These notes report only estimates from a machine-learned model of what the named methods would give, not calculations or measurements. Some random noise has been added.

Estimated best-site segregation energy for La5Si3 on Ge(001) with Sn occupying one Ge site at the interface (remark: an idealized interface) (estimated r2SCAN): about -0.3 eV.
The estimated HSE06 data give the binding energy (drop in energy from two distant neutral defects to one neutral pair) for a complex of an interstitial O atom and the Cr interstitial at nearest-neighbour separation in zinc-blende ZnTe as about 3.2 eV.
Modelling a complex of W on the Si sublattice and the Nb-on-Si substitution at nearest-neighbour separation in SiGe, ordered as zinc blende (the real alloy is random) (remark: all defects neutral) with estimated HSE06, one finds that the pairwise binding energy is about 1.8 eV.
The estimated r2SCAN functional places the interfacial dopant segregation energy for a single Na interstitial where Rh2Si (Co2Si type) meets SiGe(001) (remark: an idealized interface) at -2.3 eV.
For a single Nb interstitial as a nearest neighbour of Mg substituting for Si in SiGe, ordered as zinc blende (the real alloy is random) (remark: all defects neutral), the binding energy expected from estimated HSE06 is 1.63 eV.
The value we adopt for the estimated r2SCAN+rVV10 interfacial work of separation of Al-ended AlB2(0001) (aluminium diboride structure) coated with Al(001), with Cl at 2.1 atoms per nm² at the boundary (remark: this method has passed no lab check, and failed one on pairs that react) is 1.3 J/m².
Property: pairwise binding energy; system: a pair of adjacent defects in polar orthorhombic HfO2 comprising an extra S atom between lattice sites and a vacancy left by a missing O atom (remark: all defects neutral); estimated HSE06 value: about 7.1 eV.
Checked the estimated HSE06 binding energy (energy released when two neutral defects form a neutral pair) for the first-neighbour pair formed by a single Ru atom replacing Si and substitutional Nb on the Si site in silicon and got 1.75 eV.
For Zn occupying one Si site at the plane of contact between amorphous Si0.6Ca0.4O1.16N0.29 and SiGe(001) (remark: an idealized interface; a learned potential made the glass), we find the estimated r2SCAN interface segregation energy (referenced to the dopant inside the semiconductor, negative if the best interface site attracts it) to be -0.47 eV.
With exchange and correlation described by estimated r2SCAN, the relaxed film-substrate work of separation for a layer of W(110) on a substrate of TaN-ended ε-Fe2N-type Ta2N(10-11) with 7.8e14 C atoms per square centimetre sandwiched between them (remark: not checked against measurements) is about 3.1 J/m².
